{"formula": "MgCaZn", "sg": "P4/nmm", "xc": "ML-r²SCAN+rVV10", "electrical resistivity times electron MFP [×10⁻¹⁶ Ω m²]": 12}
{"formula": "triclinic O1 Pd1 Po6", "sg": "P-1", "xc": "ML-r2SCAN", "electrical resistivity times electron MFP [×10⁻¹⁶ Ω m²]": 33}